Estimates for ideal, clean interfaces

Within ML-estimated r²SCAN+rVV10, cubic CoSi(110) covered by orthorhombic MoGe$_2$(001) is found to have a work of separation (WoS) of 3.6 J m-2. Within ML-estimated r²SCAN+rVV10, Fd-3m SrPd2(110) on P-4m2 AlInP2(100) [zincblende (110)] (remark: this method failed a lab check: work of separation) is found to have a work of separation (WoS) of 1.9 J m-2. Within ML-estimated r²SCAN+rVV10, cubic C(111) covered by rhombohedral Th$_3$N$_4$(0001) is found to have a work of separation (WoS) of 3.3 J m-2. Within ML-estimated r²SCAN+rVV10, tetragonal VNi$_3$(112) covered by D019 Ti$_3$Al(0001) is found to have a work of separation (WoS) of 4.9 J m-2. Within ML-estimated r²SCAN+rVV10, α-silicon nitride-structured Si$_3$N$_4$(0001) with a Be(0001) overlayer (remark: this method failed its lab check) is found to have an interfacial cleavage energy of 2.1 J m-2. tetragonal Nb$_4$N$_5$(100) covered by β-MoTe$_2$(001) was studied in ML-estimated r²SCAN+rVV10, where its work of separation (WoS) equals 0.9 J m-2. BaSO$_4$(100) with an Ir(001) overlayer was studied in ML-estimated r²SCAN+rVV10 (remark: this method failed a lab check: a work of adhesion's change between two substrates), where its interfacial cleavage energy equals 0.7 J m-2. Within ML-estimated r²SCAN+rVV10, hexagonal Si$_3$N$_4$(11$\bar{2}$0) covered by trigonal La$_2$O$_3$(0001) is found to have a work of separation (WoS) of 1.8 J m-2. Within ML-estimated r²SCAN+rVV10, tetragonal NbPd$_3$(101) covered by fcc Cu(111) is found to have a work of separation (WoS) of 3.6 J m-2. α-Al(100) covered by hexagonal close-packed Os(10$\bar{1}$0) was studied in ML-estimated r²SCAN+rVV10, where its work of separation (WoS) equals 4.6 J m-2. cubic CoSi(100) covered by CrB-type NiB(010) was studied in ML-estimated r²SCAN+rVV10, where its work of separation (WoS) equals 2.9 J m-2. tetragonal BaTiO$_3$(110) covered by hexagonal Ru(10$\bar{1}$0) was studied in ML-estimated r²SCAN+rVV10 (remark: this method failed a lab check: work of separation), where its work of separation (WoS) equals 1.7 J m-2. cubic TiPtGe(110) covered by rhombohedral Ni$_3$S$_2$(10$\bar{1}$1) was studied in ML-estimated r²SCAN+rVV10 (remark: this method failed a lab check: work of separation), where its work of separation (WoS) equals 2.2 J m-2. Within ML-estimated r²SCAN+rVV10, face-centered cubic Rh(111) covered by hexagonal Nb$_5$N$_6$(0001) is found to have a work of separation (WoS) of 2.7 J m-2. cubic RuSi(100) covered by B32 LiGa(100) was studied in ML-estimated r²SCAN+rVV10 (remark: this method failed a lab check: work of separation), where its work of separation (WoS) equals 2.4 J m-2. Within ML-estimated r²SCAN+rVV10, Fd-3m Si(110) on P-3m1 CaI2(0001) is found to have a work of separation (WoS) of 0.2 J m-2. OsO$_2$(101) with a Cu(001) overlayer was studied in ML-estimated r²SCAN+rVV10 (remark: this method has passed no lab check, and failed one on pairs that react), where its interfacial cleavage energy equals 2 J m-2. orthorhombic P$_2$O$_5$(100) covered by cubic Laves phase PrMg$_2$(110) was studied in ML-estimated r²SCAN+rVV10 (remark: this method failed a lab check: work of separation), where its work of separation (WoS) equals 1.5 J m-2. Within ML-estimated r²SCAN+rVV10, hexagonal Hf(0001) covered by orthorhombic VB(001) is found to have a work of separation (WoS) of 5.2 J m-2. rhombohedral Ba$_3$Nb$_2$O$_8$(0001) covered by face-centered cubic Au(110) was studied in ML-estimated r²SCAN+rVV10 (remark: this method failed a lab check: work of separation), where its work of separation (WoS) equals 0.5 J m-2. Within ML-estimated r²SCAN+rVV10, P3121 BeF2(10-11) on Fm-3m RbI(110) is found to have a work of separation (WoS) of 0.4 J m-2. Within ML-estimated r²SCAN+rVV10, P63/mmc Zr2InN(0001) on P-3m1 NiTe2(0001) is found to have a work of separation (WoS) of 2.7 J m-2. Within ML-estimated r²SCAN+rVV10, PdSi(011) with a Ti(0001) overlayer (remark: this method has passed no lab check, and failed one on pairs that react) is found to have an interfacial cleavage energy of 4 J m-2. Within ML-estimated r²SCAN+rVV10, P-3m1 PtTe2(0001) on R-3c AlF3(01-12) (remark: this method failed a lab check: work of separation) is found to have a work of separation (WoS) of 0.2 J m-2. Within ML-estimated r²SCAN+rVV10, R-3m CdCl2(0001) on Fm-3m Li2S(111) is found to have a work of separation (WoS) of 0.3 J m-2. Within ML-estimated r²SCAN+rVV10, I4/mcm Ta2Ni(110) on Pm-3m HfIr3(111) is found to have a work of separation (WoS) of 5.8 J m-2. Within ML-estimated r²SCAN+rVV10, TiSi$_2$(001) [Cmcm] covered by orthorhombic IrSi(011) is found to have a work of separation (WoS) of 2.7 J m-2. Fm-3m Co2MnAl(111) on P63mc PbI2(0001) [4H polytype] was studied in ML-estimated r²SCAN+rVV10 (remark: this method failed a lab check: work of separation), where its work of separation (WoS) equals 0.9 J m-2. Au(001) on ZrO2(−111) (baddeleyite structure) was studied in ML-estimated r²SCAN+rVV10 (remark: this method failed a lab check: a work of adhesion's change between two substrates), where its interfacial cleavage energy equals 0.9 J m-2. Within ML-estimated r²SCAN+rVV10, CsCl-type HoMg(100) covered by α-Ta(110) is found to have a work of separation (WoS) of 2.9 J m-2. Within ML-estimated r²SCAN+rVV10, cubic GaP(110) covered by cubic SrTiO$_3$(100) is found to have a work of separation (WoS) of 0.8 J m-2. Within ML-estimated r²SCAN+rVV10, hexagonal GaS(0001) covered by hexagonal MnTe(0001) is found to have a work of separation (WoS) of 0.2 J m-2.